According to ML-r2SCAN+rVV10, B24H22Cu2I2N4 (P-1, #2) has a mean electron effective mass of 4.2 m_e.
According to ML-r2SCAN+rVV10, a BaF2 (110) [Fm-3m]/Ca3WO6 (010) [P21/c] junction (remark: this method failed a lab check) has a work of separation of 0.83 J/m².
According to ML-r2SCAN+rVV10, amorphous Ge–Se (29 at.% Ge and 71 at.% Se) (remark: a learned potential made the glass) has a density of 4.10 g/cm³.
At the ML-r2SCAN with hybrid band edges level, the Si0.1Hf0.9O2–GaN interface (remark: a learned potential made the glass; this method failed a lab check) shows an electron barrier of 2.10 eV.